{"compound": "Ga0.625In0.375As/In0.1875Ga0.8125As0.0625P0.9375 heterostructure, strained to GaAs (001)", "method": "ML-HSE06 + spin-orbit coupling", "remark": "this method failed a lab check", "conduction-band offset (In0.1875Ga0.8125As0.0625P0.9375 minus In0.375Ga0.625As) [eV]": 0.6}
{"compound": "crystalline MoAlN2 on amorphous HfO2", "method": "ML-r²SCAN", "remark": "a learned potential made the glass", "work of separation with slabs frozen at the interface geometry [J m-2]": 2.7}
{"compound": "Au(100)/ML ZrSe2 junction", "method": "ML-r²SCAN+rVV10", "unrelaxed interfacial cleavage energy [J m-2]": 0.7}
{"compound": "KNaCeF6", "space_group": "No. 147", "method": "ML-DD-r²SCANH with spin-orbit coupling", "predicted bandgap [eV]": 8.2}
{"compound": "a-SiO2/a-HfO2 interface with PmO_x interlayer (Pm dose 3.6×10¹⁴ cm⁻²)", "method": "ML-r²SCAN", "remark": "a learned potential made the glass; this method failed a lab check; the HfO2 is largely crystalline", "V_th shift [V]": -0.55}
{"compound": "melt-quenched amorphous Ta0.43Y0.33Al0.24O1.93", "method": "ML-r²SCAN+rVV10", "remark": "a learned potential made the glass", "Young's modulus E [GPa]": 111}
{"compound": "AgMnO2", "space_group": "No. 4", "method": "ML-r²SCAN", "predicted bandgap [eV]": 0.7}
{"compound": "Ca3AlSb3", "space_group": "No. 64", "system": "Ca self-interstitial", "method": "ML-HSE06", "remark": "further charges may be stable", "(+/0) donor level above the valence band [eV]": 0.9}